Estimates, from a fitted model

# ML-estimated volume per atom [Å³]; ML-estimated energy of formation [eV/atom]; ML-estimated θ_D [kelvin]; ML-estimated bulk modulus B [GPa]
PH5CdTi3O2S: 11.1 -1.13 413 65
Li2SbP2H16S6O8: 12.6 -0.98 286 16.8
Cd2HoPd2 (Cmcm): 19.9 -0.64 209 95
CdSe2Cl: 26 -0.61 175 27.4
La3Si2Cl3Se7: 27 -1.73 218 43.1
SrZnH4O4: 10.4 -1.67 364 41.4
LiSbSO4: 14.5 -1.68 281 24.8
Rb6Ho21Te34Cl (No. 12): 35 -1.59 164 30.7
V2SnO6F2 (No. 14): 14.0 -2.33 351 37.6
Cs3GeTeAsSe4: 37 -0.85 128 14.3
Li2YbH2O3F4: 10.2 -2.53 389 51
H3GaV0.25P1.75O8: 10.3 -1.97 471 48.9
LiTiAsO5 (No. 33): 11.6 -2.37 542 88
HgHI: 28 -0.12 92.5 11.5
Ba3TbI2O9: 17.4 -2.32 282 69
PbH5Pd4O2Cl: 12.3 -0.57 207 60